Estimates for ideal, clean interfaces

crystal & method & remark & work of separation [J/m²] \\
\hline
cubic PrB₆ (111) with a cubic SrTl (111) overlayer & ML-predicted r²SCAN+rVV10 & - & 1.47 \\
P63/mmc Hf(0001) on Pnma PrScO3(101) & ML-predicted r²SCAN+rVV10 & this method failed a lab check: work of separation & 2.36 \\
body-centered cubic V (110) with a hexagonal FeSn (202̄1) overlayer & ML-predicted r²SCAN+rVV10 & - & 3.53 \\
P63/mmc Pt2B(10-10) on R-3c InF3(0001) & ML-predicted r²SCAN+rVV10 & this method failed a lab check: work of separation & 0.94 \\